Machine-learning estimates for possibly hypothetical materials (not first-principles results)

Compound, Symmetry, Functional, Predicted band gap Eg [eV]
ordered Al0.75Ga0.25Se, P63mc, ML-r2SCAN+D4, 1.62